Output of a DFT surrogate for materials that may not exist

According to ML-r2SCAN+rVV10, GeBiSi (space group P3m1, No. 156) has an optical absorption per unit volume of a small spherical particle in water between 700 and 1350 nm of 5.40 μm²/μm³.

At the ML-r2SCAN level, Ca₂PdS₂O₈ (space group C2/m, No. 12) shows a band center of the strongest IR absorption of 1024 cm⁻¹.

At the ML-r2SCAN+U level, MoNa₂F₅ (space group C2/c, No. 15) shows an energy of the lowest non-ferromagnetic order relative to the ferromagnetic state of -2 meV per magnetic atom.

At the ML-r2SCAN+rVV10 level, the V_O⁰ defect in C₁₅H₁₀ClNO₂ (space group P1̄, No. 2) shows a change in net spin moment caused by a single vacancy of 0.016 μB.